| formula | space group | theory | F_vib(298 K) [meV/atom] |
|---|---|---|---|
| Hg3BeO4 | I-42m | ML-r2SCAN+rVV10 | 2 |
| Y₂MnOs₃ | P6₃/mmc, #194 | ML-r2SCAN | -34 |
| CaBi2Ta2O9 | Cmc21 | ML-r2SCAN | 25 |
| Ba₂PtAmO₆ | C2/m, #12 | ML-r2SCAN | 9 |
| La₆SrO₁₂ | R3̄, #148 | ML-r2SCAN | 5 |
| RhB | I4₁/amd, #141 | ML-r2SCAN | 36 |
| Mg3BeTe4 | I-42m | ML-r2SCAN+rVV10 | -23 |
| Ni₂PdS₆ | C2/m, #12 | ML-r2SCAN+rVV10 | 14 |
| Ca₂TiMoO₆ | P2₁/c, #14 | ML-r2SCAN+U | 39 |
| Ca3SO6 | P21/c | ML-r2SCAN | 53 |
| Ge₃(AsO₄)F₃ | P1, #1 | ML-r2SCAN | 12 |
| HgSnF₄ | P1, #1 | ML-r2SCAN | -21 |